Surrogate-model predictions

Calculations on Na_B–Lu_B in hexagonal BN with estimated HSE (remark: shallow levels aren't counted) yield a (0/1+) CTL above the VBM of 1.06 eV.
With ML-HSE, we obtain for Fe_i–As_N in 2H-AlN (remark: shallow levels aren't counted) a (3+/4+) CTL above the VBM of 0.02 eV.
Calculations on N_O–La_Y in bixbyite Y2O3 with ML-predicted HSE (remark: shallow levels aren't counted) yield a (2+/4+) CTL above the VBM of 1.24 eV.
Calculations on Hf on La's site next to Hf on La's site in hexagonal La2O3 [P-3m1] with ML-HSE (remark: shallow levels aren't counted) yield a (2-/1-) CTL above the VBM of 4.98 eV.